Surrogate-model predictions for materials that may not exist (not simulated directly):

Within ML-DFT-r2SCAN, V_Ge^{×} in Pd6Cu5Ge (space group Immm, no. 71) (Ge-rich) is found to have an E_form of 2.43 eV.